Machine-learning estimates, not calculations

- zinc-blende GaAs in F-43m, first-neighbour pair formed by the Na interstitial and substitutional Te on the As site: ML-estimated HSE06 energy lowering upon pairing, Te_As(+1) + Na_i(+1) → Te_As–Na_i(+2) -0.34 eV
- HfZrO4 in Pc, nearest-neighbor pair of a manganese interstitial and lanthanum substituting for hafnium, an ordered alloy: ML-estimated HSE06 reaction energy gain for La_Hf(-1) + Mn_i(-1) → La_Hf–Mn_i(-2) 0.14 eV
- monoclinic Ga$_{2}$O$_{3}$, indium substituting for gallium neighboring a vanadium interstitial defect: ML-hybrid DFT (HSE06) E$_{bind}$ (In$_{Ga}^{0}$ + vanadium$_{i}^{+}$ -> (In$_{Ga}$–vanadium$_{i}$)$^{+}$, > 0 is attractive) 0.09 eV
- 4H-SiC, substitutional vanadium impurity at the Si site complexed with a substitutional W impurity at the C site: ML-estimated HSE06 binding energy (positive if they attract) (Fermi level at the valence band's top) 0.15 eV
- α-quartz SiO2, vacant Si site beside a Sn_Si substitution: ML-predicted HSE06 neutral-state association energy 1.53 eV
- rock-salt MgO, one N atom in an interstitial position with an extra F atom between lattice sites as its nearest neighbour: surrogate HSE06 binding energy (positive if they attract) (Fermi level at mid-gap) 0.34 eV
- BN in F-43m, Hf substituting for B with the Se_N substitutional defect as its nearest neighbour: ML-predicted HSE06 defect-pair binding energy for Hf_B(-1) + Se_N(+1) → Hf_B–Se_N(0) 1.88 eV
- wurtzite GaN, nearest-neighbour pair of Hf on the Ga sublattice and the Sr-on-Ga substitution: surrogate HSE06 binding energy of the neutral pair 3.11 eV
- bixbyite In2O3 in Ia-3, Ca_In substitution beside Ca on the In site: estimated HSE06 pair binding energy for a Fermi level at mid-gap -0.35 eV
- alpha-Al2O3 in R-3c, Zn on the Al site beside Si on the O site: ML-predicted HSE06 pair binding energy at total charge -3 -0.25 eV
- rutile SnO2 in P42/mnm, substitutional potassium on the tin sublattice beside substitutional aluminum on the tin sublattice: ML-HSE06 binding energy (positive if they attract) (Al_Sn(-1) + K_Sn(-1) → Al_Sn–K_Sn(-2)) 0.86 eV
- hafnon, HfSiO4, Si monovacancy adjacent to an extra Ni atom between lattice sites: ML-predicted HSE06 binding energy for v_Si(-1) + Ni_i(+1) → v_Si–Ni_i(0) 4.36 eV
- wurtzite AlN, Lu_Al-Zr_Al complex: ML-HSE06 binding energy for Lu_Al(0) + Zr_Al(+1) → Lu_Al–Zr_Al(+1) 0 eV
- monoclinic ZrO2, Si on the O sublattice adjacent to one Be atom in place of a host Zr atom: ML-estimated HSE06 energy gain upon Be_Zr(0) + Si_O(+6) → Be_Zr–Si_O(+6) 3.7 eV
- Si-I, defect pair of Pd at a substitutional site and vanadium at an interstitial site: surrogate HSE06 pair binding energy for Pd(Si)⁰ + vanadiumᵢ²⁺ ⇌ (Pd(Si)-vanadiumᵢ)²⁺ (energy cost of separating the pair) 0.86 eV
- germanium, first-neighbour pair formed by an extra K atom between lattice sites and a vacancy left by a missing Ge atom: ML-estimated HSE06 energy lowering upon pairing, v_Ge(-4) + K_i(+1) → v_Ge–K_i(-3) 1.6 eV
- β-Si3N4, complex of S replacing a N atom and an extra, interstitial H atom: surrogate HSE06 binding energy (Fermi level at the conduction band's bottom) -0.27 eV
- sphalerite-type CdTe, Se_Te-Mn_i complex: ML-HSE06 binding energy when E_F lies at mid-gap 0.21 eV
- GaSb-I, interstitial Li immediately neighbouring one Sb atom in place of a host Ga atom: ML-HSE06 complex binding energy, Sb_Ga(0) + Li_i(+1) → Sb_Ga–Li_i(+1) 0.28 eV
- monoclinic HfO2 in P21/c, complex of Be substituting for Hf and a single Ag atom replacing Hf at nearest-neighbour separation: ML-predicted HSE06 energy gain upon Ag_Hf(0) + Be_Hf(+1) → Ag_Hf–Be_Hf(+1) 1.28 eV
- fluorite CaF2, Ga_F-Co_i complex: ML-predicted HSE06 charge-neutral pair binding energy 3.08 eV
- zircon (ZrSiO4), B on the Si sublattice in the first coordination shell of Mg on the Si sublattice: ML-estimated HSE06 energy gain upon B_Si(-1) + Mg_Si(-1) → B_Si–Mg_Si(-2) 0.39 eV
- hexagonal La2O3, Sr_La-C_i pair: surrogate HSE06 neutral binding energy 2.78 eV
- cubic Y2O3 in Ia-3, Mo at a site normally held by Y next to the Be_i defect: surrogate HSE06 binding energy, neutral complex from neutral partners 0.97 eV
- molybdenite (MoS2) in P63/mmc, 1NN complex of a single Cu interstitial with Nb substituting for Mo: estimated HSE06 binding energy for Nb_Mo(-1) + Cu_i(+1) → Nb_Mo–Cu_i(0) 0.51 eV
- diamond, Cu on C's site next to Ga on C's site: estimated HSE06 reaction energy gain for Cu_C(+1) + Ga_C(0) → Cu_C–Ga_C(+1) 4.03 eV
- wurtzite ZnO, Br_O substitutional defect next to the H_i defect: surrogate HSE06 binding energy (Fermi level at the conduction band's bottom) -0.5 eV
- sinoite (Si2N2O), N on O's site next to S on N's site: ML-predicted HSE06 binding energy (positive if they attract) (N_O(-1) + S_N(+1) → N_O–S_N(0)) 0.83 eV
- CuAu-I ordered InGaAs2 in P-4m2, C substituting for As and the Ba-on-In substitution on neighbouring sites, an ordered alloy: surrogate HSE06 neutral complex dissociation energy 0.78 eV